Approximate values: calculated results with some random noise added.

For a system consisting of technetium in silver at 550 K, the approximate DFT-r2SCAN free energy of solute segregation to grain boundaries is -0.28 eV.
Evaluating the free energy of solute segregation to grain boundaries for Cu in Pt at 500 K with approximate DFT-r2SCAN gives -0.1 eV.
Approximate DFT-r2SCAN free energy of solute segregation to grain boundaries for silicon in aluminum at 650 K: about -0.27 eV.
Within the approximate DFT-r2SCAN approximation, the free energy of solute segregation to grain boundaries for zinc in silver at 550 K takes the value 0.13 eV.
